- Bi₄ZnS₇ [C2/m, no. 12]: ML-r2SCAN hole mass 0.8 m_e
- Tl₂HgCdScNb₃O₁₄ [P-1, no. 2]: ML-r2SCAN electronic permittivity by r2SCAN 6.0
- Ag₂BaSnSe₄(001) (I222)/Ca₄P₂O(001) (I4/mmm) interface: ML-r2SCAN+rVV10 with HSE06 band edges valence offset (film less substrate) 0.6 eV
- LaAg on top of a-HfO₂: ML-r2SCAN (remark: a learned potential made the glass) unrelaxed work of separation 2.9 J/m²